Estimates for ideal, clean interfaces

formula & method & remark & result \\
\hline
Fd-3m LaPt2(100) on I4/mmm Ba4Sb2O(001) & ML-predicted r2SCAN+rVV10 & this method failed a lab check: work of separation & separation work 1.5 J m⁻² \\
Ti$_{6}$Ge$_{5}$(010)/Pr$_{2}$O$_{2}$S(01$\bar{1}$1) stack & ML-predicted r2SCAN+rVV10 & this method failed a lab check: work of separation & separation work 1.07 J m⁻² \\
P-3m1 La2O2S(0001) on I4/mmm Sr4As2O(001) & ML-predicted r2SCAN+rVV10 & - & separation work 0.72 J m⁻² \\
PtAs$_{2}$(110)/MgGeP$_{2}$(001) stack & ML-predicted r2SCAN+rVV10 & - & separation work 1.83 J m⁻² \\
Rb$_{3}$AuO(100)/BeTe(100) stack & ML-predicted r2SCAN+rVV10 & - & separation work 1.18 J m⁻² \\
RbNdO$_{2}$(0001)/KCuO$_{2}$(110) stack & ML-predicted r2SCAN+rVV10 & - & separation work 0.73 J m⁻² \\
PtTe(0001)/InS(010) stack & ML-predicted r2SCAN+rVV10 & this method failed a lab check: work of separation & separation work 0.36 J m⁻² \\
Cu(100)/Pb(100) stack & ML-predicted r2SCAN+rVV10 & - & separation work 1.96 J m⁻² \\
fcc Co(110)/Pt$_{2}$Si(101) stack & ML-predicted r2SCAN+rVV10 & - & separation work 3.79 J m⁻² \\
Pb(111)/paratellurite-type TeO$_{2}$(101) interface & ML-predicted r2SCAN+rVV10 & this method failed a lab check: a work of adhesion's change between two substrates & ideal work of separation (W$_{sep}$) 0.36 J m⁻² \\
ZrW$_{2}$(100)/WSi$_{2}$(110) stack & ML-predicted r2SCAN+rVV10 & - & separation work 4.35 J m⁻² \\
InP(100)/AgGaS$_{2}$(101) stack & ML-predicted r2SCAN+rVV10 & - & separation work 0.9 J m⁻² \\
Pt(001)/calcium hexaboride-type YB$_{6}$(111) interface & ML-predicted r2SCAN+rVV10 & this method has passed no lab check, and failed one on pairs that react & ideal work of separation (W$_{sep}$) 3.63 J m⁻² \\
R-3m PtCoO2(01-12) on P4/nmm LaCuOSe(100) & ML-predicted r2SCAN+rVV10 & this method failed a lab check: work of separation & separation work 0.94 J m⁻² \\
HfIr$_{3}$(110)/TiB(001) stack & ML-predicted r2SCAN+rVV10 & - & separation work 5.53 J m⁻² \\
Fd-3m ZnGa2O4(100) on P42/mnm MgF2(100) & ML-predicted r2SCAN+rVV10 & - & separation work 0.87 J m⁻² \\
MgAg(100)/ZnAs(100) stack & ML-predicted r2SCAN+rVV10 & this method failed a lab check: work of separation & separation work 1.33 J m⁻² \\
monoclinic Ga$_{2}$O$_{3}$(100)/Cu$_{2}$ZnGeTe$_{4}$(100) stack & ML-predicted r2SCAN+rVV10 & - & separation work 0.23 J m⁻² \\
Pb(111)/BeO(10$\bar{1}$0) stack & ML-predicted r2SCAN+rVV10 & this method failed a lab check: work of separation & separation work 0.46 J m⁻² \\
Ti(0001)/K$_{2}$PtS$_{2}$(001) stack & ML-predicted r2SCAN+rVV10 & this method failed a lab check: work of separation & separation work 0.39 J m⁻² \\
P-31c Ti3O(10-11) on Fm-3m Au(110) & ML-predicted r2SCAN+rVV10 & - & separation work 4.33 J m⁻² \\
P4/mbm Mo3B2(201) on P-62m SrAs(10-10) & ML-predicted r2SCAN+rVV10 & this method failed a lab check: work of separation & separation work 2.41 J m⁻² \\
Hf$_{3}$Te$_{2}$(001)/Mg(0001) stack & ML-predicted r2SCAN+rVV10 & - & separation work 0.49 J m⁻² \\
Cr(110)/Rh$_{2}$P(100) stack & ML-predicted r2SCAN+rVV10 & - & separation work 5.22 J m⁻² \\
MgRh$_{2}$O$_{4}$(110)/ScNiSb(110) stack & ML-predicted r2SCAN+rVV10 & - & separation work 2.78 J m⁻² \\
Fm-3m BaO(100) on Pbam Bi2Al4O9(001) & ML-predicted r2SCAN+rVV10 & - & separation work 0.83 J m⁻² \\
Ni$_{3}$Si(100)/Cr(100) stack & ML-predicted r2SCAN+rVV10 & - & separation work 4.21 J m⁻² \\
CuAu(101)/wolframite-type MgWO$_{4}$($\bar{1}$11) interface & ML-predicted r2SCAN+rVV10 & this method failed a lab check: a work of adhesion's change between two substrates & ideal work of separation (W$_{sep}$) 0.6 J m⁻² \\
YPt$_{2}$(111)/ZrCl$_{2}$(0001) stack & ML-predicted r2SCAN+rVV10 & this method failed a lab check: work of separation & separation work 0.7 J m⁻² \\
Ti(10$\bar{1}$0)/In$_{4}$Sn$_{3}$O$_{12}$(001) stack & ML-predicted r2SCAN+rVV10 & this method failed a lab check: work of separation & separation work 4.81 J m⁻² \\
VIr$_{3}$(100)/hexagonal GaN(11$\bar{2}$0) stack & ML-predicted r2SCAN+rVV10 & this method failed a lab check: work of separation & separation work 4.16 J m⁻² \\
Fe(110)/rock salt-type NaF(001) interface & ML-predicted r2SCAN+rVV10 & this method failed a lab check: a work of adhesion's change between two substrates & ideal work of separation (W$_{sep}$) 0.46 J m⁻² \\